Estimated by a model fitted to DFT

With ML-r2SCAN+rVV10, we obtain for R-3m B(10-11) on Cmcm SnSe(010) a work of separation of 1.69 J/m².

With ML-r2SCAN+rVV10, we obtain for the Pm3̄n Mo₃Si(110)/Pbam Ca₂SnO₄(101) interface (remark: this method failed a lab check: work of separation) a work of separation of 2.58 J/m².

With ML-r2SCAN+rVV10, we obtain for the P6/mmm TaB₂(101̄1)/P6₃/mmc MoS₂(0001) interface (remark: this method failed a lab check: work of separation) a work of separation of 0.48 J/m².

With ML-r2SCAN+rVV10, we obtain for the I4/mcm Hf₂Ge(112)/Pn3̄m Cu₂O(111) interface (remark: this method failed a lab check: work of separation) a work of separation of 3.27 J/m².

With ML-r2SCAN+rVV10, we obtain for Ccce AuSn4(001) on Fm-3m Al(100) a work of separation of 1.16 J/m².

With ML-r2SCAN+rVV10, we obtain for the Fm3̄m Co₂FeAl(111)/Pm3̄n W(111) interface a work of separation of 6.55 J/m².

Calculations on P63/mmc V2GaC(0001) on P3121 GeO2(10-11) with ML-r2SCAN+rVV10 (remark: this method failed a lab check: work of separation) yield a work of separation of 3.56 J/m².

With ML-r2SCAN+rVV10, we obtain for the I4/mmm SrGa₄(112)/P4/mmm TiAl(001) interface a work of separation of 3.21 J/m².

With ML-r2SCAN+rVV10, we obtain for the R3̄c Zr₃O(0001)/Pm3̄n V₃Si(111) interface a work of separation of 4.47 J/m².

With ML-r2SCAN+rVV10, we obtain for the Pm3̄m HoMg(100)/Pm3̄m Ti₃InN(100) interface a work of separation of 2.59 J/m².

Calculations on the Fm3̄m NiSi₂(111)/Imm2 Cu₂SnTe₃(101) interface with ML-r2SCAN+rVV10 yield a work of separation of 1.22 J/m².

Calculations on the Pm3̄m NbIr₃(100)/P4/nmm CaHI(001) interface with ML-r2SCAN+rVV10 (remark: this method failed a lab check: work of separation) yield a work of separation of 0.85 J/m².

With ML-r2SCAN+rVV10, we obtain for the P6₃/mmc NiSb(101̄1)/Fm3̄m VN(100) interface a work of separation of 2.25 J/m².

Calculations on the P4/mbm Mo₃B₂(110)/P6/mmm TiB₂(101̄1) interface with ML-r2SCAN+rVV10 yield a work of separation of 5.9 J/m².

With ML-r2SCAN+rVV10, we obtain for the P4/nmm CuMnAs(001)/P3̄m1 SrMg₂N₂(0001) interface (remark: this method failed a lab check: work of separation) a work of separation of 1.56 J/m².

Calculations on the I4/m Ti₅Se₄(110)/Immm Nb₃B₄(001) interface with ML-r2SCAN+rVV10 yield a work of separation of 2.56 J/m².

With ML-r2SCAN+rVV10, we obtain for R-3m RbErS2(10-14) on I4/mmm La2O2Te(103) a work of separation of 1.05 J/m².

Calculations on P63/mmc Ti2GaC(0001) on F-43m SiGe(110) with ML-r2SCAN+rVV10 (remark: this method failed a lab check: work of separation) yield a work of separation of 3.95 J/m².

Calculations on the Im3̄m Li(110)/Pm3̄n Nb₃Te(111) interface with ML-r2SCAN+rVV10 yield a work of separation of 1.86 J/m².

Calculations on the P3̄1m CdAs₂O₆(101̄0)/P2₁3 OsSi(100) interface with ML-r2SCAN+rVV10 yield a work of separation of 3.8 J/m².

With ML-r2SCAN+rVV10, we obtain for the P4̄2₁m BaSe₃(100)/R3̄m BaGeF₆(112̄0) interface a work of separation of 0.27 J/m².

With ML-r2SCAN+rVV10, we obtain for the Pnma Ni₂Si(101)/P6₃/mmc Na₃P(0001) interface (remark: this method failed a lab check: work of separation) a work of separation of 1.4 J/m².

With ML-r2SCAN+rVV10, we obtain for the P6₃/mmc C(0001)/I4̄2d CuAlS₂(101) interface (remark: this method failed a lab check: work of separation) a work of separation of 0.28 J/m².

Calculations on the Cmcm BaPdS₂(110)/Fm3̄m SnTe(110) interface with ML-r2SCAN+rVV10 yield a work of separation of 0.54 J/m².